Estimates for ideal, clean interfaces

the cubic RhSi(111)/face-centered cubic Pt(111) interface was studied in estimated r2SCAN+rVV10, where its work of separation equals 3.85 J m⁻². Within estimated r2SCAN+rVV10, the tetragonal Ta2B(101)/cubic Cu3Au(100) interface is found to have a work of separation of 4.05 J m⁻². Within estimated r2SCAN+rVV10, the NiAs-type RhTe(10-10)/hexagonal PbI2(0001) interface (remark: this method failed a lab check: work of separation) is found to have a work of separation of 0.22 J m⁻². Within estimated r2SCAN+rVV10, the tetragonal Nb5Te4(100)/tetragonal Hf3Si2(110) interface is found to have a work of separation of 2.72 J m⁻². Within estimated r2SCAN+rVV10, the cubic NbC(100)/tetragonal Ba3SiO5(001) interface (remark: this method failed a lab check: work of separation) is found to have a work of separation of 1.11 J m⁻². Within estimated r2SCAN+rVV10, the hexagonal Na3As(10-10)/monoclinic HfS3(001) interface is found to have a work of separation of 0.37 J m⁻². the B-terminated MgB2(0001)/Ru(0001) interface was studied in estimated r2SCAN+rVV10 (remark: this method has passed no lab check, and failed one on pairs that react), where its work of separation equals 5.67 J m⁻². the B2 NdCd(100)/tetragonal Sr2Nb5O9(001) interface was studied in estimated r2SCAN+rVV10, where its work of separation equals 1.88 J m⁻². P63/mmc Ti2AlC(0001) on Fm-3m Cu(100) was studied in estimated r2SCAN+rVV10, where its work of separation equals 4.38 J m⁻². the Y2SiO5(001)/CuZn(110) interface was studied in estimated r2SCAN+rVV10 (remark: this method failed a lab check: a work of adhesion's change between two substrates), where its work of separation equals 0.87 J m⁻². Within estimated r2SCAN+rVV10, the D03 LaMg3(111)/monoclinic TaAs2(10-1) interface is found to have a work of separation of 2.54 J m⁻². the tetragonal Hf2Ge(101)/cubic NaBr(100) interface was studied in estimated r2SCAN+rVV10 (remark: this method failed a lab check: work of separation), where its work of separation equals 0.57 J m⁻². Within estimated r2SCAN+rVV10, the cubic YZn(100)/cubic ScAl3(111) interface is found to have a work of separation of 2.41 J m⁻². Within estimated r2SCAN+rVV10, the KCl(110)/Ag(111) interface (remark: this method failed a lab check: a work of adhesion's change between two substrates) is found to have a work of separation of 0.43 J m⁻². Within estimated r2SCAN+rVV10, the fcc Cu(100)/cubic AuZn(100) interface is found to have a work of separation of 2.97 J m⁻². Within estimated r2SCAN+rVV10, the rhombohedral Sr2NI(10-14)/rhombohedral RbTmO2(10-14) interface is found to have a work of separation of 0.73 J m⁻². Within estimated r2SCAN+rVV10, the body-centered cubic Ta(111)/hexagonal AlN(10-10) interface (remark: this method failed a lab check: work of separation) is found to have a work of separation of 2.66 J m⁻². Within estimated r2SCAN+rVV10, the trigonal CaCd2Sb2(0001)/cubic InP(111)B interface is found to have a work of separation of 1.05 J m⁻². Within estimated r2SCAN+rVV10, Fm-3m Ir(111) on Immm Sr2PdO3(001) (remark: this method failed a lab check: work of separation) is found to have a work of separation of 1.05 J m⁻². the TiSi(110)/Mo(110) interface was studied in estimated r2SCAN+rVV10 (remark: this method has passed no lab check, and failed one on pairs that react), where its work of separation equals 3.87 J m⁻². R-3 CaPdF6(11-20) on C2 BaTi2O5(001) was studied in estimated r2SCAN+rVV10, where its work of separation equals 0.78 J m⁻². Within estimated r2SCAN+rVV10, R-3 CaSnO3(0001) on P4/nmm BiOI(001) is found to have a work of separation of 0.35 J m⁻². Within estimated r2SCAN+rVV10, the A15 W(100)/tetragonal Ti5Te4(100) interface is found to have a work of separation of 1.87 J m⁻². P42/mmc PtS(110) on Pnma CaH2(001) was studied in estimated r2SCAN+rVV10, where its work of separation equals 2.44 J m⁻².